Properties predicted by machine learning.

a-Si0.72Mg0.22K0.06O1.69 by ML-DFT-r2SCAN (remark: a learned potential made the glass) → ε(0) 5.28